Estimated by a model fitted to DFT

[surrogate HSE06] monoclinic HfO2 (P21/c), Be on Hf's site next to interstitial O: E_bind (isolated defects minus complex) for Be_Hf^2- + O_i^0 ⇌ (Be_Hf-O_i)^2- = 0.89 eV
[surrogate HSE06] monoclinic zirconia (P2_1/c), complex formed by a sulfur dopant on an oxygen site and an iron dopant on a zirconium site (remark: shallow levels aren't counted): (3+/4+) level's depth below the conduction band minimum = 4.08 eV
[surrogate HSE06] α-Al2O3 (R-3c), Hf on Al's site next to W on Al's site: E_bind (isolated defects minus complex) for Hf_Al^+ + W_Al^0 ⇌ (Hf_Al-W_Al)^+ = 0.56 eV
[estimated HSE06] 4H-silicon carbide, complex formed by interstitial vanadium and an aluminum dopant on a silicon site: E_bind (isolated defects minus complex) for Al_Si^- + vanadium_i^+ ⇌ (Al_Si-vanadium_i)^0 = 0.86 eV
[ML-HSE06] monoclinic gallium oxide, complex formed by a strontium dopant on a gallium site and a chlorine dopant on an oxygen site (remark: shallow levels aren't counted): (0/+) level relative to the valence band maximum = 0.6 eV